Task: estimate the ML-HSE06 + SOC result for Si0.59375Ge0.375Sn0.03125/Si0.5625Ge0.4375 on Ge(001) (remark: this method failed a lab check).
Answer: electron barrier from the first layer into the second 0.0 eV

Q: What does ML-HSE06 + SOC give for the interface of Ge<sub>0.375</sub>Si<sub>0.625</sub> with Ge<sub>0.40625</sub>Si<sub>0.59375</sub> grown on Ge(001) (remark: this method failed a lab check)?
A: The electron barrier from the first layer into the second is 0.0 eV.

Task: estimate the ML-HSE06 + SOC result for the interface of In<sub>0.5625</sub>Al<sub>0.1875</sub>Ga<sub>0.25</sub>As<sub>0.75</sub>Sb<sub>0.25</sub> with In<sub>0.25</sub>Ga<sub>0.75</sub>As<sub>0.5</sub>Sb<sub>0.5</sub> grown on InAs(001) (remark: this method failed a lab check).
Answer: electron barrier from the first layer into the second 0.1 eV

Task: estimate the ML-HSE06 + SOC result for the interface of Mg<sub>0.6875</sub>Cd<sub>0.3125</sub>Se with Al<sub>0.75</sub>In<sub>0.25</sub>As grown on InP(001) (remark: this method failed a lab check).
Answer: electron barrier from the first layer into the second 0.3 eV